Values estimated by a neural network (not simulated directly)

[ML-r²SCAN] EuCuTeF (P4/nmm): m_h = 9.8 mₑ
[an ML model of a dielectric-dependent hybrid+SOC] β-In₀.₂₅Ga₁.₇₅O₃/β-Al₀.₂₅In₀.₅Ga₁.₂₅O₃ heterostructure, strained to β-Al₀.₇₅In₀.₅Ga₀.₇₅O₃ (010) (remark: this method failed a lab check): valence-band edge of the first layer above that of the second layer = -0.15 eV
[ML-r²SCAN] Si₀.₅₇B₀.₃₃Al₀.₁O₀.₆₆₃N₀.₇₄₈ glass (remark: a learned potential made the glass): static dielectric constant = 5.92
[ML-r²SCAN] Ta₂AuB₂ (P4/mbm): plasma frequency ω_p = 4.27 eV
[ML-HSE06 with spin-orbit coupling] KH₂ICl₈ (P1̄): estimated E_gap = 3.05 eV
[ML-r²SCAN] tin (I4₁/amd), dilute S impurity: E_sol relative to the pure solute element = 0.02 eV
[ML-r2SCAN+rVV10] interface between Ce (111) and molybdenum disilicide-structured WSi₂ (110) (remark: this method failed a lab check): interface separation energy = 3.36 J m⁻²
[ML-r2SCAN+rVV10] β-W (110)/Ba₂ZnO₃ (010) interface (remark: this method failed a lab check): work of separation per unit area = 1.59 J m⁻²